Predictions of a model fitted to DFT for possibly hypothetical materials (not calculations).

## HK (Fm3̄m), Ga substitutional on K
ML-HSE06 hybrid DFT results
remark: further charges may be stable
transition level above valence band (0/-1): 4.11 eV

## P63/mmc SrAgP(10-10) on R-3c Al2O3(11-23)
ML-r2SCAN+rVV10 with HSE06 band edges results
valence offset (film less substrate): 4.30 eV

## GeIr₂Ni₅Se₆ (P3m1)
ML-HSE06 hybrid DFT results
estimated band gap: 0.00 eV

## BaF₄Mg (Cmc2₁), O substitutional on F
ML-HSE06 hybrid DFT results
remark: further charges may be stable
transition level above valence band (+1/0): 1.91 eV

## Ba₃Pb₂S₆Se₂Sr₃ (R3̄)
ML-r2SCAN+rVV10 results
remark: without LO-TO splitting
highest zone-center phonon frequency: 235 cm⁻¹

## Co₄Mn₂Mo₃SiSnTi₃ (Pmmm)
ML-r2SCAN meta-GGA results
shear modulus: 108 GPa

## junction between In₀.₁₈₇₅Al₀.₀₆₂₅Ga₀.₇₅As and In₀.₆₈₇₅Ga₀.₃₁₂₅As₀.₅P₀.₅, strained to InP (110)
ML-HSE06 + SOC results
remark: this method failed a lab check
hole barrier from the first layer into the second: 0.24 eV

## AsHfSb₂TeZr (I222)
ML-r2SCAN meta-GGA results
estimated band gap: 0.00 eV

## CsLuS₂ (R3̄m), (101̄1) facet
ML-r2SCAN meta-GGA results
ionization potential: 4.00 eV

## BrLi (P6₃/mmc)
ML-HSE06+D3 results
estimated band gap: 6.28 eV

## CoCuTi₄ (P4/mmm)
ML-r2SCAN meta-GGA results
plasma frequency: 3.33 eV

## C₃HfTa₃ (I4₁32), (1 0 0) facet
ML-r2SCAN meta-GGA results
surface energy: 2.22 J/m²